Estimated by a model fitted to DFT

Cu6Sn5 (001) on an Y3Ge5 (011) substrate | surrogate r²SCAN+rVV10 | work of separation W_sep: 1.6 J m⁻²
Ni3S2 (10-11) on a Ba3P2O8 (0001) substrate | surrogate r²SCAN+rVV10 (remark: this method failed a lab check: work of separation) | work of separation W_sep: 0.4 J m⁻²
SrBi2O4 (100) on a Cu2SiS3 (010) substrate | surrogate r²SCAN+rVV10 | work of separation W_sep: 0.3 J m⁻²
β-Co (111) on a KSnAs (10-10) substrate | surrogate r²SCAN+rVV10 (remark: this method failed a lab check: work of separation) | work of separation W_sep: 1.4 J m⁻²
ZnO2H2 (001) on a LiZnN (110) substrate | surrogate r²SCAN+rVV10 | work of separation W_sep: 1.7 J m⁻²
P63/mmc Hf2S(0001) on Pnnm Pd2B(101) | surrogate r²SCAN+rVV10 | work of separation W_sep: 4.3 J m⁻²
orthorhombic CaSnO3 (100) on a Rb2S (110) substrate | surrogate r²SCAN+rVV10 | work of separation W_sep: 1 J m⁻²
CaMg2N2 (0001) on an InN (0001)A substrate | surrogate r²SCAN+rVV10 | work of separation W_sep: 2.3 J m⁻²
HfTe5 (021) on a Ta3AlC2 (0001) substrate | surrogate r²SCAN+rVV10 | work of separation W_sep: 2.3 J m⁻²
Ba2ZnSb2 (010) on a ScN (100) substrate | surrogate r²SCAN+rVV10 | work of separation W_sep: 0.6 J m⁻²
TiSb2 (110) on a CuScO2 (10-10) substrate | surrogate r²SCAN+rVV10 (remark: this method failed a lab check: work of separation) | work of separation W_sep: 1.3 J m⁻²
InPO4 (001) on a SnS (100) substrate | surrogate r²SCAN+rVV10 | work of separation W_sep: 0.8 J m⁻²
Pt3Te4 (0001) on a MgBe2N2 (0001) substrate | surrogate r²SCAN+rVV10 (remark: this method failed a lab check: work of separation) | work of separation W_sep: 0.4 J m⁻²
TiAl (001) on a TbHg (110) substrate | surrogate r²SCAN+rVV10 | work of separation W_sep: 3.1 J m⁻²
Nb2Se (100) on a V (100) substrate | surrogate r²SCAN+rVV10 | work of separation W_sep: 2.9 J m⁻²
P42/mnm TaO2(101) on Pbcn MgNb2O6(100) | surrogate r²SCAN+rVV10 (remark: this method failed a lab check: work of separation) | work of separation W_sep: 1.6 J m⁻²
La2BiO2 (101) on a Ta (110) substrate | surrogate r²SCAN+rVV10 | work of separation W_sep: 2.4 J m⁻²
RbBr (100) on a BiOCl (001) substrate | surrogate r²SCAN+rVV10 | work of separation W_sep: 0.2 J m⁻²
P63/mmc Be(0001) on Fm-3m ThP(100) | surrogate r²SCAN+rVV10 | work of separation W_sep: 1.7 J m⁻²
Li (110)/RhSi (110) | surrogate r²SCAN+rVV10 (remark: this method has passed no lab check, and failed one on pairs that react) | work of separation W_sep: 2.4 J m⁻²
Fd-3m ZnAl2O4(110) on Immm RbO(001) | surrogate r²SCAN+rVV10 | work of separation W_sep: 0.6 J m⁻²
R-3 ZnGeO3(0001) on Fm-3m Li2O(111) | surrogate r²SCAN+rVV10 | work of separation W_sep: 1.2 J m⁻²
Pm-3m LuPd(111) on Pm-3m RuAl(110) | surrogate r²SCAN+rVV10 | work of separation W_sep: 3.4 J m⁻²
VTc (111) on a hexagonal NbN (10-11) substrate | surrogate r²SCAN+rVV10 | work of separation W_sep: 4.8 J m⁻²
Pm-3m YAg(111) on P-3m1 Nd2O2S(0001) | surrogate r²SCAN+rVV10 (remark: this method failed a lab check: work of separation) | work of separation W_sep: 1.4 J m⁻²
I4/m Ti5Se4(110) on I-4 BAsO4(100) | surrogate r²SCAN+rVV10 (remark: this method failed a lab check: work of separation) | work of separation W_sep: 0.7 J m⁻²
IrGe4 (0001) on a TiSe2 (0001) substrate | surrogate r²SCAN+rVV10 | work of separation W_sep: 1 J m⁻²
YbIn (110) on a ScNi2 (111) substrate | surrogate r²SCAN+rVV10 | work of separation W_sep: 2.8 J m⁻²
ZrPtGe (001) on a TaN (10-10) [P-6m2] substrate | surrogate r²SCAN+rVV10 | work of separation W_sep: 1.9 J m⁻²
Pm-3m HoRh(110) on I-42d AgAlTe2(101) | surrogate r²SCAN+rVV10 (remark: this method failed a lab check: work of separation) | work of separation W_sep: 1.6 J m⁻²
Os (0001)/Pd2Si (10−11) | surrogate r²SCAN+rVV10 (remark: this method has passed no lab check, and failed one on pairs that react) | work of separation W_sep: 3.6 J m⁻²
Nb2GaC (0001) on a TiSe2 (0001) substrate | surrogate r²SCAN+rVV10 | work of separation W_sep: 2.6 J m⁻²